Surrogate-model predictions

Calculations on a nearest-neighbor pair of an In_Si substitution and F on the C site in 4H-SiC with ML-predicted HSE06 yield a reaction energy gain for F_C(0) + In_Si(-1) → F_C–In_Si(-1) of 1.49 eV.
Calculations on vanadium at an interstitial site paired with H at an interstitial site in monoclinic hafnium dioxide with ML-estimated HSE06 yield a binding energy of the complex (positive = bound) for H(i)^{+} + vanadium(i)^{+} -> (H(i)–vanadium(i))^{2+} of 0.06 eV.
Calculations on the nearest-neighbour configuration of an interstitial Ni atom and H at an interstitial site in diamond cubic Si (Fd-3m) with surrogate HSE06 yield a binding energy of the neutral pair of 0.45 eV.
With ML-HSE06, we obtain for Ga substituting for Al and Sn occupying one Al site side by side in corundum (Al2O3) a charge-neutral pair binding energy of 0.03 eV.
With estimated HSE06, we obtain for As on O's site next to Ca on Zr's site in monoclinic ZrO2 (P21/c) a binding energy (positive if they attract) (As_O(+3) + Ca_Zr(-2) → As_O–Ca_Zr(+1)) of 2.01 eV.
With surrogate HSE06, we obtain for a complex of a Nb_Si substitution and a Li atom at an interstitial site in alpha-quartz SiO2 (P3221) a binding energy of the complex formed via Nb_Si(0) + Li_i(-1) → Nb_Si–Li_i(-1) of 1.92 eV.
Calculations on a nearest-neighbor pair of a K_i interstitial and Ge on the Ga site in monoclinic Ga2O3 with surrogate HSE06 yield a binding energy for all-neutral constituents of -0.17 eV.
Calculations on an empty O lattice site next to substitutional Hf on the In site in bixbyite In2O3 with surrogate HSE06 yield a binding energy (positive if they attract) (Hf_In(+1) + v_O(+2) → Hf_In–v_O(+3)) of -0.94 eV.
With surrogate HSE06, we obtain for the nearest-neighbour pair of interstitial Cl and interstitial Ni in diamond a binding energy (attraction positive) for Cl_i(-1) + Ni_i(0) → Cl_i–Ni_i(-1) of 1.98 eV.
With estimated HSE06, we obtain for the 1NN complex of the Ta_Ga substitutional defect with a single Te atom replacing As in zinc-blende GaAs a binding energy at E_F = the conduction band's bottom of 0.31 eV.
Calculations on Ag on Ga's site next to S on N's site in wurtzite GaN with ML-predicted HSE06 yield a binding energy at E_F = the valence band's top of 0.3 eV.